{"compound": "orthorhombic Cs3Rb3PbF8", "space_group": "Cmcm, #63", "method": "ML-PBE0", "static permittivity": 9.6}
{"compound": "monoclinic Cu2ZnSiTe3S", "space_group": "Cm, #8", "method": "ML-r2SCANh", "static permittivity": 11.0}
{"compound": "monoclinic BaLaGaO4", "space_group": "P21/m, #11", "method": "ML-r2SCANh", "static permittivity": 18.2}
{"compound": "tetragonal ordered AgGa0.5Al0.5S2", "space_group": "I-4, #82", "method": "ML-r²SCAN", "static permittivity": 8.2}
{"compound": "orthorhombic Pd5H9N2O8Er", "space_group": "C2221, #20", "method": "ML-r2SCAN and r2SCAN+rVV10", "static permittivity": 10.5}
{"compound": "monoclinic SbP2Ir3Se3", "space_group": "P21, #4", "method": "ML-r²SCAN", "static permittivity": 21.6}
{"compound": "rhombohedral Ba2O(OH)2", "space_group": "R-3m, #166", "method": "ML-r²SCAN", "static permittivity": 19.4}
{"compound": "orthorhombic GdGaO3", "space_group": "Pnma, #62", "method": "ML-r2SCAN+rVV10", "static permittivity": 19.8}
{"compound": "triclinic BeTa2Cl12", "space_group": "P-1, #2", "method": "ML-r2SCAN+rVV10 and HSE06", "static permittivity": 5.17}
{"compound": "triclinic Y6Al2SiNi2S16", "space_group": "P-1, #2", "method": "ML-r²SCAN", "static permittivity": 15.3}
{"compound": "monoclinic Lu2HfInO6", "space_group": "C2, #5", "method": "ML-r²SCAN", "static permittivity": 17.7}
{"compound": "monoclinic ordered In0.5Ga0.5O2", "space_group": "P2/c, #13", "method": "ML-r²SCAN", "static permittivity": 13.6}
{"compound": "monoclinic CuSc2(P2O7)2", "space_group": "P21/c, #14", "method": "ML-r²SCAN", "static permittivity": 7.4}
{"compound": "trigonal CsLiFeS2", "space_group": "P31m, #157", "method": "ML-r2SCAN+D4", "static permittivity": 9.4}
{"compound": "monoclinic Tl2MoO2S2", "space_group": "P21/c, #14", "method": "ML-r2SCAN and r2SCAN+rVV10", "static permittivity": 17.5}
{"compound": "orthorhombic Y2Mg2O5", "space_group": "F222, #22", "method": "ML-r²SCAN", "static permittivity": 13.2}